compound, space group, functional, result
Al2Bi12InSr3, #216, ML-r2SCAN meta-GGA, ħω_p 3.19 eV
MnNbIr2, P4/mmm, ML-r2SCAN meta-GGA, ħω_p 5.12 eV
P4Rh6Zn, #187, ML-r2SCAN meta-GGA, ħω_p 2.94 eV
B4CoHf, #65, ML-r2SCAN meta-GGA, plasma energy ħω_p (r2SCAN) 3.42 eV